Surrogate-model predictions

According to ML-r2SCAN+rVV10, palladium monotelluride (10-10) (P6<sub>3</sub>/mmc) deposited on tantalum(110) (Im-3m) has a work of separation of 3.31 J m-2.

According to ML-r2SCAN+rVV10, the AgMg(110)–tungsten dioxide (100) (tugarinovite structure) interface (remark: this method has passed no lab check, and failed one on pairs that react) has a work of separation of 1.63 J m-2.

At the ML-r2SCAN+rVV10 level, SrAgP(10-10) (P6<sub>3</sub>/mmc) deposited on dicalcium silicide (001) (Pnma) shows a work of separation of 1.04 J m-2.

According to ML-r2SCAN+rVV10, palladium silicide (11-21) (P-62m) deposited on Pt<sub>3</sub>Ge(101) (I4/mcm) has a work of separation of 3.15 J m-2.

At the ML-r2SCAN+rVV10 level, I4mm BaSrTi2O6(110) [perovskite (100)] on Fm-3m Na2Se(111) shows a work of separation of 1.02 J m-2.

According to ML-r2SCAN+rVV10, Pm-3m TaIr3(110) on I41/amd Sn(100) has a work of separation of 3.74 J m-2.

At the ML-r2SCAN+rVV10 level, R3c BiAlO3(11-20) on Immm Na2PtO2(001) shows a work of separation of 1.19 J m-2.

According to ML-r2SCAN+rVV10, C2221 Y3TaO7(100) on Immm K2PtS2(001) has a work of separation of 1.26 J m-2.

According to ML-r2SCAN+rVV10, the copper(001)–lanthanum scandate (100) (orthorhombic perovskite structure) interface (remark: this method failed a lab check: a work of adhesion's change between two substrates) has a work of separation of 1.23 J m-2.

According to ML-r2SCAN+rVV10, tin dioxide (110) (P4<sub>2</sub>/mnm) deposited on lithium zinc nitride (110) (F-43m) has a work of separation of 1.42 J m-2.

According to ML-r2SCAN+rVV10, lanthanum yttrium oxide (001) (Pnma) deposited on zinc gallate (110) (Fd-3m) has a work of separation of 2.21 J m-2.

At the ML-r2SCAN+rVV10 level, Ir<sub>3</sub>Ge<sub>7</sub>(110) (Im-3m) deposited on rubidium bromide (110) (Fm-3m) (remark: this method failed a lab check: work of separation) shows a work of separation of 0.46 J m-2.

According to ML-r2SCAN+rVV10, P-6m2 TaN(10-10) on Pn-3m SiC2N4(110) (remark: this method failed a lab check: work of separation) has a work of separation of 0.94 J m-2.

According to ML-r2SCAN+rVV10, F-43m ZnSe(111)A on F-43m GaP(111)A has a work of separation of 1.03 J m-2.

According to ML-r2SCAN+rVV10, scandium vanadate (100) (I4<sub>1</sub>/amd) deposited on titanium dioxide (110) (P4<sub>2</sub>/mnm) has a work of separation of 0.82 J m-2.

According to ML-r2SCAN+rVV10, cadmium selenide (110) (F-43m) deposited on copper aluminum ditelluride (110) (I-42d) has a work of separation of 1.02 J m-2.

According to ML-r2SCAN+rVV10, P63/mcm Zr5Ge3(10-10) on R-3m NaLuS2(10-14) (remark: this method failed a lab check: work of separation) has a work of separation of 1.61 J m-2.

According to ML-r2SCAN+rVV10, the sodium(110)–yttrium monosilicide (010) (CrB structure) interface (remark: this method has passed no lab check, and failed one on pairs that react) has a work of separation of 0.68 J m-2.

According to ML-r2SCAN+rVV10, Pm-3m MgAg(110) on F-43m CdTe(111)B (remark: this method failed a lab check: work of separation) has a work of separation of 0.83 J m-2.

At the ML-r2SCAN+rVV10 level, iron platinum (101) (P4/mmm) deposited on PrMg(111) (Pm-3m) shows a work of separation of 3.41 J m-2.

At the ML-r2SCAN+rVV10 level, trititanium aluminide (0001) (P6<sub>3</sub>/mmc) deposited on lanthanum(0001) (P6<sub>3</sub>/mmc) shows a work of separation of 2.65 J m-2.

At the ML-r2SCAN+rVV10 level, Cs<sub>2</sub>PtC<sub>2</sub>(11-20) (P-3m1) deposited on disilicon dinitride oxide (110) (Cmc2<sub>1</sub>) shows a work of separation of 1.37 J m-2.

According to ML-r2SCAN+rVV10, yttrium disilicide (001) (I4<sub>1</sub>/amd) deposited on silicon ditelluride (0001) (P-3m1) has a work of separation of 0.59 J m-2.

At the ML-r2SCAN+rVV10 level, cobalt monogermanide (110) (C2/m) deposited on CoPt(101) (P4/mmm) shows a work of separation of 3.22 J m-2.